Estimates, from a fitted model

For each compound: ML-estimated fundamental band gap [eV]; ML-estimated highest phonon frequency [cm⁻¹]; ML-estimated bulk modulus [GPa]; ML-estimated melting point [K]; ML-estimated thermal conductivity [W/(m K)]
ZnW₀.₆₅Mo₀.₃₅O₄ | 3.31 930 130 1400 2.21
MgAs₂H₁₂O₁₂ | 5.73 3000 32 580 1.47
EuTi₆N₉ | 0.93 780 230 2100 5.4
monoclinic PbSbS₃ (P2₁/c, no. 14) | 1.46 340 32 910 0.76
Na₃Fe₅NiO₁₀ | 1.75 660 120 1500 4.80
CeOSbS₂ | 0.97 480 68 1400 0.91
Cd₀.₁Zn₀.₉Se | 2.52 230 63 1600 5.2
Sm₂GaFeO₆ | 2.34 680 190 1900 4.05
BaCeSi₂Se₆ | 2.03 470 38 1400 0.76
Si6H2O13 | 8.17 2100 52 1000 4.19
PbO0.2S0.8 | 0.73 180 49 1200 1.40
Li₉SnPO₉ | 5.68 910 77 1400 2.38
Rb₃SnCI₉ | 1.36 470 10 600 0.350
Cs₃Sb₁.₈Bi₀.₂I₉ | 1.94 170 12 890 0.264
AlAs₀.₉₈P₀.₀₂ | 2.17 380 74 1900 44.5
Ti₀.₈Ge₀.₂CdO₃ | 3.54 780 180 1500 1.85
NdGa₂ClO₄ | 4.46 760 110 1800 3.50
Rb₂AuFeS₄ | 1.33 420 23 990 1.07
Ca₂MgAs₂ | 1.74 290 47 1600 2.17
Er0.39Lu0.61VO4 | 3.65 910 140 2000 6.4
cubic PbSe₀.₉₆S₀.₀₄ (Fm3̄m, no. 225) | 0.23 48 52 1300 1.55
SmN13 | 4.76 2500 17 460 2.16
Ba₂P₂Se₅ | 2.02 420 28 1100 0.90
TeS | 1.38 320 17 590 1.91
LiBa₃Ga₃O₈ | 4.60 770 90 1700 1.97
La₀.₉₂₇₅Mn₀.₈₂₂₅Cu₀.₅GeSe₄ | 1.53 280 49 1200 0.91
O₃₃H₂₀ | 3.53 3500 10 240 3.07
Cs₂PbI₁.₁₃Cl₄.₈₇ | 2.54 270 12 780 0.344
B₀.₁As₀.₉S | 2.20 660 14 610 1.32
Ru0.2Ti0.8S2 | 0.48 410 52 1300 3.12
RbTi₂Cu₃O₆ | 2.19 790 90 1400 1.33
Rb₀.₉₅Cs₀.₀₅I | 5.85 80 11 890 1.56